* Zr3AcCa15N12F9 (space group Cmce): ML-r2SCAN meta-GGA electron effective mass m* 0.69 mₑ
* Rh2CsF7 (space group C2/c): ML-r2SCAN meta-GGA electron effective mass m* 4.0 mₑ
* NaBaAgGeS4 (space group I-4): ML-r2SCAN meta-GGA electron effective mass m* 0.37 mₑ
* CsVSCl4 (space group C2): ML-r2SCAN+rVV10 electron effective mass m* 5.5 mₑ
* CdB16PbN10O12 (space group P1): ML-r2SCAN meta-GGA electron effective mass m* 0.86 mₑ
* Mg11Si2GeAs6 (space group Cm): ML-r2SCAN meta-GGA electron effective mass m* 0.42 mₑ
* hexagonal MnK2F6: ML-r2SCAN+U electron effective mass m* 10.7 mₑ
* Ho2S3 (space group R-3c): ML-r2SCAN+rVV10 electron effective mass m* 1.03 mₑ
* SmMoO3 (space group R-3): ML-r2SCAN+U electron effective mass m* 1.68 mₑ
* LiHg2InS4 (space group I-42m): ML-r2SCAN meta-GGA electron effective mass m* 0.153 mₑ
* RhTl2K3O6 (space group C2/m): ML-r2SCAN meta-GGA electron effective mass m* 0.55 mₑ
* Ag2TlSbCl6 (space group R3): ML-r2SCAN+rVV10 electron effective mass m* 1.74 mₑ
* BiCl2F (space group Immm): ML-r2SCAN+rVV10 electron effective mass m* 0.51 mₑ
* Ga2Ba2KF11 (space group I4/mmm): ML-r2SCAN meta-GGA electron effective mass m* 0.58 mₑ
* SnScRbCl6 (space group P312): ML-r2SCAN+rVV10 electron effective mass m* 15.7 mₑ
* Rb2Ca2ZrZnF12 (space group R3m): ML-r2SCAN meta-GGA electron effective mass m* 2.04 mₑ